# Approximate values from a learned model for materials that may not exist (not calculations)

Task: estimate the ML-r2SCAN result for crystalline WYN2 in contact with amorphous ZrO2 (remark: a learned potential made the glass; this method failed a lab check).
Answer: effective gate work function φm,eff 3.6 eV

Task: estimate the ML-r2SCAN result for crystalline HfLu in contact with amorphous Al2O3 (remark: a learned potential made the glass; this method failed a lab check).
Answer: effective gate work function φm,eff 3.4 eV

Task: estimate the ML-r2SCAN result for CrW in contact with amorphous ZrO2 (remark: a learned potential made the glass; this method failed a lab check).
Answer: effective gate work function φm,eff 4.1 eV

Task: estimate the ML-r2SCAN result for AlTl in contact with amorphous HfSiO4 (remark: a learned potential made the glass; this method failed a lab check).
Answer: effective gate work function φm,eff 3.9 eV

Task: estimate the ML-r2SCAN result for largely disordered RePt in contact with amorphous HfO2, interfacial oxygen 4.5 nm⁻² (remark: a learned potential made the glass; this method failed a lab check).
Answer: effective gate work function φm,eff 5.3 eV

Q: What does ML-r2SCAN give for Sn3W in contact with amorphous HfO2 (remark: a learned potential made the glass; this method failed a lab check)?
A: The effective gate work function φm,eff is 4.3 eV.

Q: What does ML-r2SCAN give for crystalline NiPt on amorphous ZrO2 (remark: a learned potential made the glass; this method failed a lab check)?
A: The effective gate work function φm,eff is 4.9 eV.

Task: estimate the ML-r2SCAN result for Lu3Ga in contact with amorphous ZrO2 (remark: a learned potential made the glass; this method failed a lab check).
Answer: effective gate work function φm,eff 3.6 eV

Task: estimate the ML-r2SCAN result for crystalline TiWC2 in contact with amorphous SiO2 (remark: a learned potential made the glass; this method failed a lab check).
Answer: effective gate work function φm,eff 4.1 eV

Task: estimate the ML-r2SCAN result for crystalline HfRe in contact with amorphous HfO2 (remark: a learned potential made the glass; this method failed a lab check).
Answer: effective gate work function φm,eff 3.7 eV

Q: What does ML-r2SCAN give for largely disordered BeRh in contact with amorphous ZrO2, interfacial oxygen 2 nm⁻² (remark: a learned potential made the glass; this method failed a lab check)?
A: The effective gate work function φm,eff is 4.2 eV.

Task: estimate the ML-r2SCAN result for Mo3Tl on amorphous ZrO2 (remark: a learned potential made the glass; this method failed a lab check).
Answer: effective gate work function φm,eff 4.1 eV

Q: What does ML-r2SCAN give for YW in contact with amorphous Al2O3 (remark: a learned potential made the glass; this method failed a lab check)?
A: The effective gate work function φm,eff is 3.4 eV.

Task: estimate the ML-r2SCAN result for VRu in contact with amorphous Al2O3 (remark: a learned potential made the glass; this method failed a lab check).
Answer: effective gate work function φm,eff 4.2 eV

Q: What does ML-r2SCAN give for largely disordered AlCd in contact with amorphous HfO2, interfacial oxygen 2 nm⁻² (remark: a learned potential made the glass; this method failed a lab check)?
A: The effective gate work function φm,eff is 3.6 eV.

Task: estimate the ML-r2SCAN result for V3Si in contact with amorphous HfO2 (remark: a learned potential made the glass; this method failed a lab check).
Answer: effective gate work function φm,eff 3.8 eV

Q: What does ML-r2SCAN give for Ru3Nb in contact with amorphous HfO2 (remark: a learned potential made the glass; this method failed a lab check)?
A: The effective gate work function φm,eff is 4.2 eV.

Task: estimate the ML-r2SCAN result for In3Zr in contact with amorphous HfO2, interfacial oxygen 2 nm⁻² (remark: a learned potential made the glass; this method failed a lab check).
Answer: effective gate work function φm,eff 4.1 eV

Q: What does ML-r2SCAN give for Ga3Mo in contact with amorphous Al2O3 (remark: a learned potential made the glass; this method failed a lab check)?
A: The effective gate work function φm,eff is 4.0 eV.

Task: estimate the ML-r2SCAN result for PtSi in contact with amorphous ZrO2 (remark: a learned potential made the glass; this method failed a lab check).
Answer: effective gate work function φm,eff 4.2 eV

Task: estimate the ML-r2SCAN result for crystalline W3TaC4 in contact with amorphous Al2O3 (remark: a learned potential made the glass; this method failed a lab check).
Answer: effective gate work function φm,eff 4.0 eV

Task: estimate the ML-r2SCAN result for crystalline Ta3Ir in contact with amorphous ZrO2, interfacial oxygen 4.5 nm⁻² (remark: a learned potential made the glass; this method failed a lab check).
Answer: effective gate work function φm,eff 4.0 eV

Task: estimate the ML-r2SCAN result for crystalline Ta3TiN4 on amorphous Al2O3 with 4.5 O/nm² between them (remark: a learned potential made the glass; this method failed a lab check).
Answer: effective gate work function φm,eff 4.9 eV

Task: estimate the ML-r2SCAN result for crystalline NbWC2 in contact with amorphous Al2O3, interfacial oxygen 2 nm⁻² (remark: a learned potential made the glass; this method failed a lab check).
Answer: effective gate work function φm,eff 5.2 eV